# Properties predicted by machine learning for known or invented materials (not calculations)

With ML-DD-RSH-CAM, we obtain for Al on the Si site in BeSiAsP in Cc (remark: further charges may be stable) an acceptor level (-/0) above Ev of 0.04 eV.

With ML-r2SCAN+rVV10 with HSE06 band edges, we obtain for single-layer HfSe2 in contact with TaN(100) (remark: this method failed a lab check) a ΦBn of 0.16 eV.

Calculations on single-layer InSe in contact with Sb(0001) with ML-r2SCAN+rVV10 yield a work of separation without relaxation of 0.23 J/m².

Calculations on amorphous La83Lu17 oxide with ML-r2SCAN+rVV10 (remark: a learned potential made the glass) yield a gravimetric density of 6.63 g/cc.